1. trigonal SnPd<sub>35</sub>C<sub>36</sub> (tin palladium carbide) in P3m1: ML-HSE06+D3 estimated band gap 0.00 eV
2. cubic Y<sub>4</sub>N<sub>3</sub>F<sub>3</sub> in I2<sub>1</sub>3: ML-HSE estimated band gap 3.26 eV
3. orthorhombic InSr<sub>2</sub>SbSe<sub>5</sub> in Cmc2<sub>1</sub>: ML-HSE estimated band gap 1.48 eV
4. orthorhombic InBa<sub>2</sub>AsS<sub>2</sub> in Pnma: ML-HSE estimated band gap 1.52 eV
5. trigonal V<sub>5</sub>Se<sub>8</sub> (vanadium selenide) in P312: ML-HSE estimated band gap 0.13 eV
6. monoclinic YTa<sub>3</sub>O<sub>9</sub> (yttrium tantalum oxide) in P2<sub>1</sub>/m: ML-GW (G0W0 from r2SCAN) estimated band gap 5.28 eV
7. monoclinic CuSO<sub>3</sub> in C2/m: ML-HSE estimated band gap 2.69 eV
8. orthorhombic Ga<sub>9</sub>O<sub>3</sub>N<sub>7</sub> in Pna2<sub>1</sub>: ML-HSE estimated band gap 2.77 eV
9. cubic TaMgLaSrO<sub>6</sub> in F-43m: ML-DD-r2SCANH with spin-orbit coupling estimated band gap 6.29 eV
10. Ce6C2OMo3 in C2/m: ML-HSE estimated band gap 0.00 eV
11. rhombohedral Mg<sub>2</sub>MnIrO<sub>6</sub> (magnesium manganese iridium oxide) in R3: ML-HSE estimated band gap 0.71 eV
12. tetragonal LuBa<sub>2</sub>LiH<sub>4</sub>O<sub>2</sub> in P4/mmm: ML-HSE estimated band gap 2.55 eV
13. SrCr2VO6 in Cmc21: ML-HSE estimated band gap 2.98 eV
14. cubic Al<sub>4</sub>Bi<sub>3</sub>Sb (aluminum bismuth antimonide) in P-43m: ML-HSE estimated band gap 0.85 eV
15. tetragonal Sc<sub>5</sub>GaS<sub>4</sub> (scandium gallium sulfide) in I4/m: ML-HSE estimated band gap 0.00 eV
16. orthorhombic La<sub>2</sub>WO<sub>6</sub> (lanthanum tungsten oxide) in Pnnm: ML-HSE estimated band gap 4.44 eV
17. pyrochlore Hf<sub>2</sub>Tb<sub>2</sub>O<sub>7</sub>: ML-HSE (remark: 4f levels left out) estimated band gap 4.85 eV
18. BaNdAlO4 in Cmcm: ML-HSE (remark: 4f levels left out) estimated band gap 4.39 eV
19. La3O3(PO4) in C2/m: ML-HSE estimated band gap 5.72 eV
20. LiCa4Ga3N6 in P42/m: ML-G0W0 with spin-orbit coupling estimated band gap 3.37 eV
21. orthorhombic H<sub>23</sub>C<sub>32</sub>N<sub>8</sub> in Cmc2<sub>1</sub>: ML-DD-r2SCANH with spin-orbit coupling estimated band gap 2.33 eV
22. monoclinic Rb<sub>3</sub>Mn<sub>4</sub>O<sub>8</sub> (rubidium manganese oxide) in C2/m: ML-HSE estimated band gap 2.88 eV
23. Sc2Al2GeSb2Te in P1: ML-G0W0 with spin-orbit coupling estimated band gap 0.80 eV
24. rhombohedral Na<sub>4</sub>In<sub>2</sub>Te<sub>3</sub> (sodium indium telluride) in R-3m: ML-HSE estimated band gap 1.28 eV
25. hexagonal Ba<sub>4</sub>AuBiC<sub>3</sub> (barium gold bismuth carbide) in P6<sub>3</sub>/mmc: ML-HSE estimated band gap 0.07 eV
26. triclinic LiZn<sub>2</sub>LaS<sub>4</sub> (lithium zinc lanthanum sulfide) in P1: ML-HSE estimated band gap 2.92 eV
27. monoclinic ordered Y<sub>4</sub>Sn<sub>0.5</sub>Ge<sub>2.5</sub> in C2: ML-HSE estimated band gap 0.00 eV
28. orthorhombic CsCdBr<sub>3</sub> (cesium cadmium bromide) in Pnma: ML-HSE estimated band gap 4.03 eV
29. rhombohedral V<sub>2</sub>ZnCd<sub>2</sub>O<sub>8</sub> (vanadium zinc cadmium oxide) in R3: ML-HSE estimated band gap 4.40 eV
30. orthorhombic Ga<sub>2</sub>Se<sub>5</sub> (gallium selenide) in Pnnm: ML-DD-r2SCANH with spin-orbit coupling estimated band gap 2.05 eV
31. orthorhombic BaAu<sub>2</sub>Te<sub>2</sub> (barium gold telluride) in Pnma: ML-G0W0 with spin-orbit coupling estimated band gap 0.78 eV
32. BeAlF5 in C2/c: ML-HSE estimated band gap 10.19 eV